Neural-network predictions (not calculations)

Within ML-r2SCAN, a crystalline OsRh/HfO2 stack, with 2 O/nm² at the interface (remark: a learned potential made the glass) is found to have an unrelaxed Wad of 1.70 J/m².
TaV2 on a CdZnTe2(001) substrate was studied in ML-r2SCAN, where its specific interfacial energy equals 0.62 J/m².